- CoN₅Ti₂Y₂ (112̄) surface [C2/c]: an ML model of the study of adsorption in HSE06+D4 (starting from r²SCAN's structures) adsorption energy of H by HSE06+D4 -0.8 eV
- CeLi₂Se₄Y [P2/m], Y vacancy, under the most favorable growth conditions for the defect: ML-r²SCAN with HSE06 band edges (remark: further charges may be stable) formation energy with Fermi level in mid gap 0.9 eV
- Al2O3 [R-3c], Y on Al's site: ML-PBE0 (remark: further charges may be stable) transition level above valence band (0/-1) 7.9 eV
- B₉FeHf₂Mg₃ [P2/m]: ML-r²SCAN energy of formation -0.5 eV/atom
- MgFe4Pd5 [P4/mmm]: ML-r²SCAN shear modulus 61 GPa
- AlBOxNy glass (Al:B = 63:37, O:N = 71:29): ML-r²SCAN with HSE06's shift (remark: a learned potential made the glass; this method failed a lab check) predicted Tauc gap 5.3 eV
- NpSeSi [P4/nmm]: ML-PBEsol + spin-orbit coupling phonon-limited resistivity at 300 K 57 μΩ cm
- Al₂Ba₃O₁₂Sc₄ [P2₁/c]: ML-r²SCAN, quasi-harmonic to first order mean linear thermal expansion at 300 K by r2SCAN 8 10⁻⁶/K